Estimated by a model fitted to DFT

Formula; Space group; System; Theory; Remark; Result
Si; Fd-3m; interstitial Au atom in the 0 charge state, diamond-cubic; ML-r2SCAN; -; migration barrier 0.3 eV
m-HfO2; -; interstitial H atom immediately neighbouring one B atom in place of a host Hf atom; estimated HSE06; -; binding energy for E_F pinned at the conduction band's bottom 0.49 eV
theta-Al2O3; -; In_Al-Sc_Al pair; surrogate HSE06; -; binding energy associated with In_Al(+1) + Sc_Al(0) → In_Al–Sc_Al(+1) 0.08 eV
AlN; P63mc; +1 state of mobile interstitial Ti, wurtzite; estimated HSE06; -; migration barrier 2.01 eV
monoclinic Ga2O3; -; single Cd atom replacing Ga and Mg occupying one Ga site on neighbouring sites; surrogate HSE06; shallow levels aren't counted; transition level above valence band (-1/-2) 1.51 eV
h-BN; P63/mmc; P on N's site next to Y on B's site; estimated HSE06; -; binding energy for all-neutral constituents 0.26 eV
NiSi2; Fm-3m; vacancy-mediated W diffusion, fluorite-type, on Si's site, paired with a vacancy of Si; ML-predicted r2SCAN; -; energy barrier for diffusion (excluding formation) 1.95 eV
4H-SiC; -; Be on C's site next to Ru on C's site; ML-estimated HSE06; -; charge-conserving binding energy for Be_C(-1) + Ru_C(+2) → Be_C–Ru_C(+1) 2.45 eV
monoclinic ZrO2; -; Se_O-Ti_Zr pair; estimated HSE06; shallow levels aren't counted; ε(0/-1) − E_V 3.78 eV
MgO; -; Mg-site Ge with an adjacent Mg vacancy in the -2 charge state, rock-salt; estimated HSE06; -; rate-limiting migration barrier 2.21 eV
ZrSiO4; I41/amd; +2 state of diffusing Hf interstitials, zircon-type; ML-r2SCAN; -; migration enthalpy 0.53 eV
rutile GeO2; -; Mn interstitial with As occupying one Ge site as its nearest neighbour; surrogate HSE06; -; fixed-charge binding energy for As_Ge(-1) + Mn_i(0) → As_Ge–Mn_i(-1) 0.93 eV
cubic BAs; F-43m; Ga substituting for B beside As substituting for B; estimated HSE06; shallow levels aren't counted; E(+2/+1) − E_VBM 0.83 eV
crystalline InGaZnO4, with Ga and Zn ordered in rows; -; 1NN complex of one Ag atom in place of a host In atom with substitutional Cd on the Zn site; ML-HSE06; shallow levels aren't counted; thermodynamic charge transition level (+1/0) from the valence band 0.37 eV
Cu2O (cuprous oxide); Pn-3m, #224; migration of the vanadium interstitial, cuprite, q = +3; ML-predicted DFT (r2SCAN); -; migration barrier 0.79 eV
hexagonal La2O3; -; extra K atom between lattice sites paired with Ge on the La sublattice at nearest-neighbour distance; ML-predicted HSE06; -; charge-neutral pair binding energy 3.02 eV